Estimates, from a fitted model

# ML-estimated highest Raman-active frequency [cm⁻¹]; ML-estimated volume per atom [Å³]; ML-estimated formation enthalpy [eV/at.]; ML-estimated thermal conductivity [W/(m K)]
Fe0.45Ni0.55O6Sr2Te 758, 12.46, -2.3, 2.67
Mn3S6Sn2 323, 20.5, -0.78, 1.69
Co2.4Sc0.6SbO6 734, 10.91, -1.9, 3.54
GeO3Re 762, 12.10, -1.5, 6.8
Fe5Ge3O12 772, 10.73, -1.8, 5.2
Hf0.1Zr0.9GeO4 810, 10.48, -2.9, 6.4
Ni3Ge2Mo3O16 942, 11.21, -1.8, 2.96
Br4CMg4 547, 21.8, -1.3, 1.61
AsCa3F11 652, 13.22, -3.5, 1.58
Ga2MgMoSe6Te 379, 26.3, -0.68, 1.09
Fe3Mo(BrO2)3 888, 19.36, -1.5, 2.78
Hf6Ge [Pm-3m] 201, 21.1, -0.33, 9.4
Ce2Re3Te6 216, 26.8, -0.70, 1.37
Al5Se4 405, 22.6, -0.75, 2.19
AlCa [#63] 300, 27.0, -0.30, 30.2
Pr0.67Sm0.33P [#225] 289, 25.0, -1.7, 2.50
bismuth arsenide 152, 28.1, -0.04, 6.3
GaO4ScSr 745, 13.42, -3.2, 3.03
Mn3N4Na2Pt 684, 12.34, -0.37, 6.7
P0.3As2.7O5 [#13] 998, 15.26, -1.5, 1.78
CrF6KMg 607, 13.59, -3.3, 2.40
K2O7Te2 814, 15.08, -1.5, 2.81
MnMo3NiO8 796, 10.99, -1.9, 4.75
Cl6InLiRb2 320, 26.4, -1.9, 0.81
Sr2Mn2S2OF2 449, 16.98, -2.6, 1.95
Cs6Mg9Se16Zr2 328, 30.3, -1.6, 0.75
Pb0.384Si0.016Sn0.4In0.2Te 61.7, 32.4, -0.34, 1.01
C6Ce 1521, 10.66, -0.13, 28.3
CsRb4Ti2Br13 270, 34.1, -1.8, 0.421
Sc2CoO4 672, 11.65, -3.2, 6.8
BO3 1581, 12.41, -1.3, 6.8
CrFeS 404, 12.94, -0.50, 4.59